Learned estimates of DFT results for known or invented materials (not calculations).

## Mg32S6Se25Te (R3m)
ML-r2SCAN+rVV10 results
formation energy with SOC: -1.51 eV per atom

## AsNa2RbS4 (P1), at a temperature of 300 K
ML-r2SCAN+rVV10 results
median vg (heat carriers): 1.73 km/s

## Al4Cu8Sn3Sr3Y18 (P6/mmm)
ML-DFT (r2SCAN) results
unscreened Drude plasma frequency ħω_p: 1.56 eV

## Cs2ZnCl4 (Pnma)
ML-r2SCAN+rVV10 results
ω_max: 327 cm⁻¹

## La5Pb3Zn (P6_3/mcm)
ML-DFT (r2SCAN) results
intensity reflection coefficient at 550 nm: 50.2 %

## GeNa8O12Ti3 (Pbcn)
ML-DFT (r2SCAN) results
vibrational free energy F_vib at T = 50 K: 61.7 meV per atom

## Pd5CuZnH3 (I4mm)
ML-r2SCAN+rVV10 results
calculated density: 10.3 g/cc

## FeNaO7V2 (P-1)
ML-hybrid DFT (HSE06) results
real part of the refractive index: 2.01

## As3Ba8Pd16SiSn12 (P-1)
ML-DFT (r2SCAN) results
second-order elastic constant C11: 103 GPa

## Tb2PtCuGa4 (Amm2)
ML-DFT (r2SCAN) results
cohesive energy with SOC: 4.32 eV per atom

## CaCu2Ti2Zn (P-3m1)
ML-DFT (r2SCAN) results
formation energy with SOC: -0.12 eV per atom

## AgKSe3U (Cmcm), at a temperature of 300 K
ML-r2SCAN+rVV10 results
percentage share of four-phonon interactions in the scattering of heat-conducting phonons: 14.1

## CrF6Ru (R-3)
ML-r2SCAN+U and HSE06 results
total intensity of the IR-active modes: 3160 km/mol

## Ba8Ni8V3Zn (P4/nmm)
ML-DFT (r2SCAN) results
smallest eigenvalue of the unscreened plasma frequency tensor: 0.88 eV

## Pt2SSe (Pmc21)
ML-r2SCAN+rVV10 and r2SCAN results
second-order elastic constant C13: 94 GPa

## Au3S3Y (P6_3/mmc)
ML-DFT (r2SCAN) results
r2SCAN band gap without spin-orbit coupling: 1.15 eV